# Approximate values from a learned model for possibly hypothetical materials

SnRhFe₆ [Fm3̄m] was studied in ML-r2SCAN, where its real part of the dielectric function at 633 nm equals -5.9.